Machine-learning estimates for real and hypothetical materials (not simulated directly).

Ag4CdSi2S7 (space group Cc) by ML-DFT-r2SCAN → binding energy E_pol of a hole polaron 48 meV
AuPt₃Si₄Sr₂ (space group P4̄m2, #115) by ML-DFT-r2SCAN → resistivity × MFP, worst axis 39.2 ×10⁻¹⁶ Ω m²